Estimated by a model fitted to DFT

* 4H-SiC (space group P63mc), Te on C's site next to interstitial O: estimated HSE06 hybrid DFT (remark: shallow levels aren't counted) E(2+/0) - E_VBM 1.4 eV
* θ-Al2O3 (space group C2/m), Mo hopping between interstitial positions, neutral charge state: ML-predicted r2SCAN meta-GGA migration barrier 0.59 eV